Task: estimate the ML-r2SCAN result for a (0001)-oriented surface of LaAlSi (#187).
Answer: adsorption energy of OH by r2SCAN -2.4 eV

Q: What does ML-r2SCAN+rVV10 give for a hexagonal strontium(10-10)/cubic aluminum arsenide (110) stack (remark: this method failed a lab check)?
A: The work of separation is 1.3 J/m².

Task: estimate the ML-r2SCANh result for TlPaS3 (#113).
Answer: electronic permittivity 7.4

Q: What does ML-r2SCAN+rVV10 give for CdMnGa4Se8 (P-4) (remark: without LO-TO splitting)?
A: The top optical phonon is 269 cm⁻¹.

Q: What does ML-HSE06 give for As on Ta's site in CsTaAs2 (I-42d) (remark: further charges may be stable)?
A: The transition level above valence band (0/-1) is 0.9 eV.

Q: What does ML-r2SCAN give for CsRb2CeLuF10 (#62)?
A: The mean electron mass is 48 electron masses.

Q: What does ML-r2SCAN give for C13H11FO4 (P-1) (at 300 K)?
A: The isotopically pure lattice thermal conductivity is 1.5 W/(m K).

Task: estimate the ML-r2SCAN+rVV10 result for MgCd4Te5 (#82).
Answer: hole mass 0.7 m_e